{"compound": "Hf3CGe", "space_group": "Cmcm", "method": "ML-r2SCAN", "cohesive energy with SOC [eV per atom]": 6.77}